Learned estimates of DFT results for known or invented materials (not calculations):

amorphous aluminum-tellurium (21 at.% Al and 79 at.% Te) | ML-r²SCAN+D3 (remark: a learned potential made the glass) | ΔE_form: -0.12 eV atom⁻¹
titanium dioxide (100) (P4_2/mnm)/ErNiSb(110) (F-43m) heterojunction | ML-r²SCAN+rVV10 with HSE06 band edges (remark: 4f levels left out) | VBM of the film relative to the substrate: -2.95 eV
film of magnesium oxide (100) (Fm-3m) on yttrium monosilicide (010) (Cmcm) | ML-r²SCAN+rVV10 (remark: this method failed a lab check) | work of interfacial separation: 0.87 J/m^2
CaMg2B6Pt3O18 in R-3 | ML-r²SCAN+U (remark: without LO-TO splitting) | maximum zone-center phonon frequency (no LO-TO splitting): 1379 cm^-1
Ca2BN2H(201) in P2_1/m | ML-r2SCAN meta-GGA | specific surface energy: 0.70 J/m^2
RaSrSc4O8 in Pmmm | ML-r2SCAN meta-GGA | r2SCAN-BTE orientationally averaged lattice thermal conductivity at 300 K in the isotopically pure limit: 5.6 W/m·K
amorphous SiO2/HfO2 interface modified by an oxide layer of 75 at.% Li and 25 at.% Ge on a cation basis | ML-r2SCAN meta-GGA (remark: a learned potential made the glass; this method failed a lab check; the HfO2 is largely crystalline) | threshold voltage shift: -0.713 V
BaCaSn2O6(100) in Pmc2_1 | ML-r2SCAN meta-GGA | valence band maximum below the vacuum level: 4.75 eV